Estimated by a model fitted to DFT

4H-SiC, substitutional barium on the carbon sublattice paired with a gallium atom occupying a silicon site
functional: ML-estimated HSE06
neutral-state association energy: 2.15 eV

β-Ga2O3, Re on Ga's site next to Si on Ga's site
functional: estimated HSE06
binding energy (attraction positive) for Re_Ga(+2) + Si_Ga(+1) → Re_Ga–Si_Ga(+3): -0.6 eV